Machine-learning estimates, not calculations

1. HfO2 (Pca21), Sn on Hf's site next to interstitial Mn: ML-predicted HSE06 hybrid DFT Eb (positive = bound) for Sn(Hf)′′ + Mn(i)′ ⇌ (Sn(Hf)–Mn(i))′′′ 0.24 eV